Values estimated by a neural network for real and hypothetical materials (not calculations):

W<sub>2</sub>Ta<sub>2</sub>S<sub>11</sub> [C2] by ML-r²SCAN shifted to the HSE06 gap => double refraction for 589 nm light 0.65
MgBaCoO<sub>4</sub> [P4<sub>1</sub>22] by ML-r²SCAN+U => double refraction for 589 nm light 0.103
C<sub>18</sub>H<sub>10</sub>Cl<sub>2</sub>P<sub>2</sub>O [P-1] by ML-r²SCAN+rVV10 shifted to the HSE06 gap => double refraction for 589 nm light 0.33
NaRhGe2S6 [C2/c] by ML-r²SCAN+rVV10 shifted to the HSE06 gap => double refraction for 589 nm light 0.236